Properties predicted by machine learning for known or invented materials (not simulated directly).

formula & functional & remark & estimated optical band gap (Tauc) [eV] \\
\hline
amorphous TeHfOx (Te:Hf = 81:19) & ML-r2SCAN with HSE06's shift & a learned potential made the glass; this method failed a lab check & 3.7 \\
amorphous Al0.47Lu0.28Si0.25Ox & ML-r2SCAN with HSE06's shift & a learned potential made the glass; this method failed a lab check & 5.9 \\
amorphous strontium tantalum oxynitride (Sr0.66Ta0.34O1.214N0.198) & ML-r2SCAN with HSE06's shift & a learned potential made the glass; this method failed a lab check & 4.2 \\
amorphous Zr0.58Ti0.23Pb0.19Ox & ML-r2SCAN with HSE06's shift & a learned potential made the glass; this method failed a lab check & 3.9 \\
amorphous silicon magnesium oxynitride (Si0.53Mg0.47O1.038N0.328) & ML-r2SCAN with HSE06's shift & a learned potential made the glass; this method failed a lab check & 5.2 \\
amorphous Hf0.73Ti0.18Al0.09Ox & ML-r2SCAN with HSE06's shift & a learned potential made the glass; this method failed a lab check & 4.3 \\
amorphous Te0.39Sb0.29Se0.19Ba0.13 & ML-r2SCAN with HSE06's shift & a learned potential made the glass; this method failed a lab check & 1.1 \\
amorphous Sn0.86Al0.07Zn0.07Ox & ML-r2SCAN with HSE06's shift & a learned potential made the glass; this method failed a lab check & 2.3 \\
amorphous Ge0.31Si0.3Te0.3In0.09 & ML-r2SCAN with HSE06's shift & a learned potential made the glass; this method failed a lab check & 0.5 \\
amorphous W0.81Sc0.19Ox & ML-r2SCAN with HSE06's shift & a learned potential made the glass; this method failed a lab check & 4.2 \\
amorphous Hf0.62Si0.29Ta0.09Ox & ML-r2SCAN with HSE06's shift & a learned potential made the glass; this method failed a lab check & 5.3 \\
amorphous Si0.87W0.13Ox & ML-r2SCAN with HSE06's shift & a learned potential made the glass; this method failed a lab check & 5.0 \\
amorphous aluminum calcium oxynitride (Al0.77Ca0.23O0.528N0.572) & ML-r2SCAN with HSE06's shift & a learned potential made the glass; this method failed a lab check & 4.0 \\
amorphous Sb45Ta9S46 & ML-r2SCAN with HSE06's shift & a learned potential made the glass; this method failed a lab check & 0.9 \\
amorphous lanthanum silicon oxynitride (La0.52Si0.48O0.475N0.844) & ML-r2SCAN with HSE06's shift & a learned potential made the glass; this method failed a lab check & 3.5 \\
amorphous As76Sr24 oxide & ML-r2SCAN with HSE06's shift & a learned potential made the glass; this method failed a lab check & 4.5 \\